formula  method  remark  formation energy per atom [eV per atom]
a-Si18.5Al12.1Sr7.2O62.3  ML-r²SCAN  a learned potential made the glass  -3.09
amorphous La50Si44Sr6 oxide  ML-r²SCAN  a learned potential made the glass  -3.40
amorphous germanium-arsenic-tellurium-selenium (10 at.% Ge, 14 at.% As, 50 at.% Te and 26 at.% Se)  ML-r2SCAN+D3  a learned potential made the glass  0.03
amorphous silicon-antimony-selenium-sulfur (29 at.% Si, 6 at.% Sb, 13 at.% Se and 52 at.% S)  ML-r2SCAN+D3  a learned potential made the glass  -0.51
amorphous germanium-arsenic-selenium-sulfur (12 at.% Ge, 13 at.% As, 47 at.% Se and 28 at.% S)  ML-r2SCAN+D3  a learned potential made the glass  -0.08
amorphous selenium-sulfur (74 at.% Se and 26 at.% S)  ML-r2SCAN+D3  a learned potential made the glass  0.08
amorphous germanium-antimony-tellurium (17 at.% Ge, 24 at.% Sb and 59 at.% Te)  ML-r2SCAN+D3  a learned potential made the glass  0.02
a-La20.8Al11.8Si8.2O46.7N12.4  ML-r²SCAN  a learned potential made the glass  -2.95
a-Al23.3Sc10Mg8.3O58.3  ML-r²SCAN  a learned potential made the glass  -3.20
amorphous Si60La36Al4 oxide  ML-r²SCAN  a learned potential made the glass  -3.25
amorphous germanium-arsenic-tellurium-selenium (8 at.% Ge, 8 at.% As, 36 at.% Te and 48 at.% Se)  ML-r2SCAN+D3  a learned potential made the glass  0.02
a-Sc16.5Si12Al9O62.4  ML-r²SCAN  a learned potential made the glass  -3.29